ML-r²SCAN+U predicts that monoclinic RbPd₂S₂O₈ [C2/c] has a bulk elastic modulus of 32.1 GPa.